Predictions of a model fitted to DFT for real and hypothetical materials (not calculations):

Crystal  Symmetry  Functional  Birefringence at 589 nm
TaNbCo2Si4Sn3  R3, #146  ML-r2SCAN shifted to the HSE06 gap  0.36
Ca(SH)F  R3m, #160  ML-r2SCAN+U+rVV10 shifted to the HSE06 gap  0.060
potassium silver ruthenium fluoride (KAgRuF6)  P312, #149  ML-r2SCAN shifted to the HSE06 gap  0.072
VCdAsPO7  P-1, #2  ML-r2SCAN+U shifted to the HSE06 gap  0.116
SnSeO3  P2_1/m, #11  ML-r2SCAN shifted to the HSE06 gap  0.151
barium calcium magnesium bromide (Ba2CaMgBr8)  Pna2_1, #33  ML-r2SCAN+rVV10 shifted to the HSE06 gap  0.0158
La10H14Cl2N8O3  P-1  ML-r2SCAN+rVV10 shifted to the HSE06 gap  0.054
Pb10H8KNiN5O8  P-1, #2  ML-r2SCAN+rVV10 shifted to the HSE06 gap  0.220
Ca4Sb2O  I4/mmm, #139  ML-r2SCAN shifted to the HSE06 gap + SOC  0.162
MgCdGeS4  Imma, #74  ML-r2SCAN+U shifted to the HSE06 gap  0.118
cesium rubidium gallium iodide (Cs2RbGa6I18)  P-1, #2  ML-r2SCAN+U+rVV10 shifted to the HSE06 gap  0.028
Ca2Si5Bi4S18  Cccm  ML-r2SCAN shifted to the HSE06 gap  0.077